Machine-learning estimates, not calculations

rutile GeO$_2$ [P4$_2$/mnm, #136], defect pair of Sb substituting for Ge and C substituting for Ge / ML-HSE06 / E$_b$ (positive if bound) for (C$_\text{Ge}$–Sb$_\text{Ge}$)$^{+}$ from C$_\text{Ge}^{0}$ + Sb$_\text{Ge}^{+}$: 0.36 eV
4H-SiC, defect pair of H at an interstitial site and Sc substituting for Si / ML-HSE06 / E$_b$ (positive if bound) for neutral defects: 3.55 eV
rutile TiO$_2$, defect pair of F substituting for O and B substituting for Ti / estimated HSE06 / E$_b$ (positive if bound) for neutral defects: 2.91 eV
zinc-blende GaAs, defect pair of Na substituting for Ga and Ge substituting for Ga / ML-predicted HSE06 / E$_b$ (positive if bound) for (Ge$_\text{Ga}$–Na$_\text{Ga}$)$^{0}$ from Ge$_\text{Ga}^{+}$ + Na$_\text{Ga}^{-}$: 0.43 eV